{"formula": "Sr2BVO6", "sg": "Fm-3m", "case": "neutral O vacancy, O-rich", "xc": "ML-r2SCAN meta-GGA", "formation energy E_f [eV]": 2.09}
{"formula": "Ba2Si2Te5", "sg": "Pna21", "xc": "ML-r2SCAN+rVV10", "remark": "without LO-TO splitting", "highest phonon wavenumber at q = 0 (without LO–TO splitting) [cm-1]": 441}
{"formula": "film of hexagonal NbB₂(0001) on cubic Si(111)", "xc": "ML-r2SCAN+rVV10", "remark": "this method failed a lab check", "interface separation energy [J m⁻²]": 4.09}
{"formula": "tetragonal CaPd₂In₂(114) surface", "sg": "I4/mmm, tetragonal", "xc": "ML-DFT (PBEsol)", "work function φ [eV]": 3.83}
{"formula": "cubic Mg₁₂Zn₃RhTe₁₆(110) surface", "sg": "I4̄3m, cubic", "xc": "ML-RPBE", "hydrogen adsorption energy calculated with the RPBE functional [eV]": -0.01}
{"formula": "monoclinic C₁₅H₁₆O₄", "sg": "P2₁, monoclinic", "case": "H and C on each other's sites, charge: 0", "xc": "ML-r2SCAN meta-GGA", "defect formation energy E_form of a closely spaced antisite pair [eV]": 0.59}
{"formula": "orthorhombic Rb₂Ga₂GeS₆(011) surface", "sg": "Fdd2, orthorhombic", "xc": "ML-r2SCAN meta-GGA", "surface energy σ [J m⁻²]": 0.28}
{"formula": "tetragonal V₅ZnAl₄(101) surface", "sg": "P4/mmm, tetragonal", "xc": "ML-r2SCAN meta-GGA", "surface energy σ [J m⁻²]": 2.05}
{"formula": "triclinic Tl₂PdTe₄Se₆S₂(011) surface", "sg": "P1̄, triclinic", "xc": "ML-r2SCAN+rVV10", "ionization potential (IP) [eV]": 5.15}
{"formula": "crystalline Ir₃Ta/a-ZrO₂ stack", "xc": "ML-r2SCAN meta-GGA", "remark": "a learned potential made the glass; this method failed a lab check", "gate electrode EWF [eV]": 4.44}
{"formula": "orthorhombic perovskite praseodymium indate", "case": "Pd substitutional on O", "xc": "ML-HSE06 hybrid DFT", "remark": "further charges may be stable; 4f levels left out", "ε(1−/0) − E_v [eV]": 3.09}
{"formula": "CsC4O3N2H4Br", "sg": "P-1", "xc": "ML-r2SCAN meta-GGA", "remark": "without LO-TO splitting", "highest phonon wavenumber at q = 0 (without LO–TO splitting) [cm-1]": 3368}
{"formula": "AgRhO2", "sg": "R-3m", "case": "C on O's site, in the growth that favours it most", "xc": "ML-r2SCAN with HSE06 band edges", "remark": "further charges may be stable", "defect formation energy at mid-gap [eV]": 4.06}
{"formula": "tetragonal Ta₃Se₂(001) surface", "sg": "I4/mmm, tetragonal", "xc": "ML-r2SCAN meta-GGA", "surface energy σ [J m⁻²]": 0.16}
{"formula": "monoclinic C₁₄H₁₆MnN₂O₆", "sg": "P2₁/c, monoclinic", "xc": "ML-r2SCAN+rVV10", "predicted E_gap [eV]": 1.70}
{"formula": "NaHfS2F", "sg": "P21/m", "case": "F vacancy", "xc": "ML-DD-RSH-CAM", "remark": "further charges may be stable", "ε(0/1+) − E_v [eV]": 3.42}
{"formula": "rhombohedral HgNiPt₃O₈", "sg": "R3̄m, rhombohedral", "xc": "ML-r2SCAN+U and HSE06", "optical dielectric constant": 5.75}
{"formula": "monoclinic ScZrSi₂", "sg": "P2/c, monoclinic", "xc": "ML-r2SCAN+rVV10", "ΔH_f [eV/atom]": -0.92}
{"formula": "Sc4Pd5Pt", "sg": "C2/m", "case": "(110) surface", "xc": "ML-r2SCAN meta-GGA", "work function φ [eV]": 3.78}
{"formula": "F-43m ZnTe(110) on Pnna SnWO4(010)", "xc": "ML-r2SCAN+rVV10", "remark": "this method failed a lab check", "interface separation energy [J m⁻²]": 0.23}
{"formula": "Ba2PuSnO6", "sg": "C2/m", "xc": "ML-r2SCAN+U", "predicted E_gap [eV]": 1.54}
{"formula": "amorphous SiO2 on InGaAs2", "xc": "ML-r2SCAN with hybrid band edges, after melting in r2SCAN", "remark": "this method failed a lab check", "CBM of the insulator relative to the semiconductor [eV]": 4.61}
{"formula": "V3IrPt2Sn3", "sg": "P-62m", "xc": "ML-r2SCAN meta-GGA", "predicted E_gap [eV]": 0.00}
{"formula": "cubic Li₃Mg₃AlP₄", "sg": "F4̄3m, cubic", "xc": "ML-r2SCAN meta-GGA", "κ_L (avg., isotopically pure, 300 K, r2SCAN-BTE) [W/m-K]": 6.4}
{"formula": "β-sodium metaaluminate", "xc": "ML-r2SCAN+rVV10", "bulk elastic modulus [GPa]": 92}
{"formula": "tetragonal aluminum nitride", "sg": "P4₂/mnm, tetragonal", "case": "O substitutional on N", "xc": "ML-r2SCAN with HSE06 band edges", "remark": "further charges may be stable", "ε(1−/0) − E_v [eV]": 5.04}
{"formula": "rhombohedral CaCd₄Te₅", "sg": "R3m, rhombohedral", "xc": "ML-r2SCAN and r2SCAN+rVV10", "low-frequency dielectric constant": 9.3}
{"formula": "orthorhombic TcRuB₄", "sg": "Pmmn, orthorhombic", "xc": "ML-r2SCAN+rVV10", "plasma frequency ω_p [eV]": 4.08}
{"formula": "monoclinic silver selenite", "sg": "P2₁/c, monoclinic", "case": "Agᵢ migration, ion charge: 1, path: the easiest", "xc": "ML-r2SCAN on a learned potential's paths", "barrier height for migration [eV]": 0.13}
{"formula": "Zn(0001)/γ-LiAlO2-structured LiAlO₂(100)", "xc": "ML-r2SCAN+rVV10", "remark": "this method failed a lab check", "work of interfacial separation per unit area [J m⁻²]": 0.40}
{"formula": "InSbSe3", "sg": "Cmc21", "case": "(310) surface, from the bulk band edges", "xc": "ML-r2SCAN+rVV10", "ionization potential (IP) [eV]": 5.34}
{"formula": "RbPbBiO3", "sg": "P21/m", "case": "neutral Bi vacancy, Bi-rich", "xc": "ML-r2SCAN meta-GGA", "formation energy E_f [eV]": 4.29}